Estimates, from a fitted model

Columns: ML-estimated ε_0; ML-estimated band gap energy [eV]; ML-estimated linear coefficient of thermal expansion [ppm/K]
CaLiSiAsO6 | 9.4, 5.87, 10
RbTiMnBr3Cl4 | 8.3, 2.09, 24
CsPrAs2H2O8 | 9.5, 4.98, 17
Li2NiTiO4 | 16.1, 2.68, 14
KAlNb2O7 | 24.0, 3.93, 7.5
Sn3P2O11 | 9.4, 4.55, 5.7
K9Mg6Sb7 | 11.8, 0.95, 27